Machine-learning estimates, not calculations

SrCuAs (10-10)/GaSb (110) stack | ML-estimated r2SCAN+rVV10 | interfacial work of separation: 0.7 J m-2
Pnma PtSi(101) on P6/mmm TaB2(10-12) | ML-estimated r2SCAN+rVV10 | interfacial work of separation: 3.38 J m-2
BaPd (010)/TiTe2 (0001) stack | ML-estimated r2SCAN+rVV10 | interfacial work of separation: 1.07 J m-2
AlB2 (0001)/PrH2 (110) stack | ML-estimated r2SCAN+rVV10 | interfacial work of separation: 2.06 J m-2
PrMg (110)/Rh (100) stack | ML-estimated r2SCAN+rVV10 | interfacial work of separation: 4.15 J m-2
Cu2CdSiTe4 (001)/Cu2O (110) stack | ML-estimated r2SCAN+rVV10 | interfacial work of separation: 1.24 J m-2
Zr-ended CaZrO3 (010) (orthorhombic perovskite type) with a Ce (111) overlayer | ML-estimated r2SCAN+rVV10 (remark: this method failed a lab check: a work of adhesion's change between two substrates) | interfacial work of separation: 1.75 J m-2
NiGe (111) (MnP type) with a Be (0001) overlayer | ML-estimated r2SCAN+rVV10 (remark: this method has passed no lab check, and failed one on pairs that react) | interfacial work of separation: 2.3 J m-2